formula & space group & theory & mean linear thermal expansion at 300 K by r2SCAN [10⁻⁶/K] \\
\hline
Ca5InGa2 & I4/mcm, No. 140 & ML-r2SCAN, quasi-harmonic to first order & 18 \\